Estimates, from a fitted model

Columns: ML-estimated volume modulus [gigapascals]; ML-estimated microhardness [GPa]; ML-estimated thermal conductivity k [W/(m K)]; ML-estimated melting point T_m [kelvins]
Ca4Sm2Nb4Pt2O21 144 7.4 1.51 1900
MnScRh 127 5.1 16.1 1500
PtCo2 (Pa-3) 222 2.19 66 1700
Cs4Sn2Ir7 43.7 3.19 4.44 1200
SnC2 170 18.9 97 1500
InSeBr 19.9 0.88 1.58 910
Ge0.13Sn0.87Te (Fm-3m) 38.6 0.64 1.89 970
Sr0.02Ca1.98OsO4 (Pbca) 123 7.9 3.58 1800
AlSn 56 2.09 26.7 630
YbSi2FeO7 138 11.4 4.83 1800
PdCr2 176 4.81 22.7 1700
CoVO4 85 8.6 5.8 1500
Ag4H5Br3O3F12 20.4 0.84 0.472 410
ErCrSb3 79 3.06 8.4 1300
Gd3WB7 169 15.1 8.5 2400
Al0.784O0.016Co6.32W0.88 210 4.97 20.4 1500